Neural-network predictions for known or invented materials.

[ML-HSE06] ZnScCrS4 [Imma]: electronic zero-frequency reflectivity R(0) = 0.197